Estimates from a network trained on simulations for real and hypothetical materials (not first-principles results):

When Ir12RuPd3 in Pmmm is calculated with ML-r2SCAN, the ω_p is 6.01 eV.